intermetallic Ti<sub>3</sub>Co<sub>12</sub>Au [P4/mmm]
functional: ML-r²SCAN
plasma frequency: 3.39 eV